## In2Si7O2 (R-3m)
ML-r2SCAN meta-GGA results
direction-averaged phonon thermal conductivity of the isotopically pure crystal at 300 K from the Boltzmann transport equation with r2SCAN: 11.8 W/m·K

## junction between GaP and AlxGa1−xP (x = 0.25) (substrate: GaAs(001))
ML-HSE06 + SOC results
remark: this method failed a lab check
valence band offset of the first layer with respect to the second layer: 0.15 eV

## Ta7Mg3La3Ba3O28 (F-43m)
ML-r2SCAN meta-GGA results
ε(0): 43.3

## AgAl2RbS4 (Cmcm)
ML-r2SCAN+rVV10 results
estimated electronic band gap: 2.72 eV

## glassy aluminum lanthanum oxide (Al0.82La0.18O1.5)
ML-r2SCAN+rVV10 results
remark: a learned potential made the glass
energy of formation: -3.35 eV atom⁻¹

## CuCs2I6 (R-3m)
ML-r2SCAN+U+rVV10 results
enthalpy of formation: -0.82 eV atom⁻¹

## NaSiBO4 (P21/c), Ag dopant on a B site, in the growth that favours it most
ML-r2SCAN with HSE06 band edges results
remark: further charges may be stable
formation energy (EF = Eg/2): 2.58 eV

## amorphous SiO2/HfO2 stack with an oxide layer whose cations are 75% lanthanum and 25% scandium
ML-r2SCAN meta-GGA results
remark: a learned potential made the glass; this method failed a lab check; the HfO2 is largely crystalline
gate threshold voltage shift: -0.540 V

## CoTiB (P-62m)
ML-r2SCAN meta-GGA results
Drude plasma frequency: 3.13 eV

## Al2SeS2 (I41md), C dopant on a S site
ML-HSE06 hybrid DFT results
remark: further charges may be stable
acceptor ionization energy (0/-1): 1.51 eV

## GaIn2Cu3Se6 (C2), Ni dopant on an In site
ML-HSE06 hybrid DFT results
remark: further charges may be stable
(+1/0) level relative to the valence band maximum: 0.01 eV

## glassy Ge–Sb–Te–Se (26 at.% Ge, 9 at.% Sb, 30 at.% Te and 35 at.% Se)
ML-HSE06 hybrid DFT results
remark: a learned potential made the glass
estimated band gap excluding tail states: 1.63 eV

## C20H26O16Zn2 (P-1)
ML-HSE06 hybrid DFT results
estimated electronic band gap: 3.92 eV

## C2H4O2SeS (Pc)
ML-r2SCAN+rVV10 results
hole eff. mass: 2.71 m_0

## Al2InSc2 (2 1 0) surface (P4/mbm)
ML-r2SCAN meta-GGA results
γ_surf: 1.30 J m-2

## Mn4Co4Fe (P-3m1), (10-11) surface
ML-r2SCAN meta-GGA results
E_vac − EF: 3.87 eV